Rough figures, taken from calculations and perturbed at random

monoclinic HfO2 (P21/c), W on Hf's site next to interstitial O; approximate HSE06 (remark: the host may rearrange around W_Hf–O_i(-3); the host may rearrange around W_Hf–O_i(-4)); E(−3/−4) - E$_{VBM}$ 5.83 eV